amorphous Ta61Si24Zn15 oxide
functional: ML-r2SCAN with HSE06's shift
remark: a learned potential made the glass; this method failed a lab check
estimated band gap energy by the Tauc method: 4.9 eV